Estimated by a model fitted to DFT

When HoAs(100) on V(100) is calculated with surrogate r²SCAN+rVV10, the work of separation is 2.74 J/m2.
When BaZnF4(010) on Pb2ZrTiO6(100) [perovskite (110)] is calculated with surrogate r²SCAN+rVV10, the work of separation is 0.84 J/m2.
We ran surrogate r²SCAN+rVV10 on R-3 MnTiO3(01-12) on F-43m BeSe(110) and found that its work of separation is 1.06 J/m2.
When NbRu(110) on Ra(110) is calculated with surrogate r²SCAN+rVV10, the work of separation is 1.81 J/m2.
When the interface between CoAl(110) and RuSi(110) is calculated with surrogate r²SCAN+rVV10 (remark: this method has passed no lab check, and failed one on pairs that react), the work of separation is 4.22 J/m2.
We ran surrogate r²SCAN+rVV10 on NbIr3(100) on CsBr(110) (remark: this method failed a lab check: work of separation) and found that its work of separation is 0.71 J/m2.
We ran surrogate r²SCAN+rVV10 on ilmenite-type CaSnO3(01-12) on MoSe2(0001) and found that its work of separation is 0.44 J/m2.
We ran surrogate r²SCAN+rVV10 on Ga2Se3(010) on CuAlSe2(110) and found that its work of separation is 1.18 J/m2.
When Fm-3m NdS(100) on Pm-3m LuPd(110) is calculated with surrogate r²SCAN+rVV10, the work of separation is 1.27 J/m2.
We ran surrogate r²SCAN+rVV10 on Rh(110) on Ti2GaN(10-10) and found that its work of separation is 3.07 J/m2.
When NdB3O6(10-1) on ZnSe(100) is calculated with surrogate r²SCAN+rVV10, the work of separation is 0.44 J/m2.
When CuAl2(211) on Ca2SnO4(010) is calculated with surrogate r²SCAN+rVV10 (remark: this method failed a lab check: work of separation), the work of separation is 2.2 J/m2.
When ZnSnP2(101) on WS2(0001) is calculated with surrogate r²SCAN+rVV10, the work of separation is 0.17 J/m2.
We ran surrogate r²SCAN+rVV10 on Ta(100) on YGa2(10-11) and found that its work of separation is 2.83 J/m2.
We ran surrogate r²SCAN+rVV10 on AlInAs2(112) [zincblende (110)] on IrAs3(110) and found that its work of separation is 1.34 J/m2.
When PdGe(101) on ErMg(111) is calculated with surrogate r²SCAN+rVV10, the work of separation is 3.04 J/m2.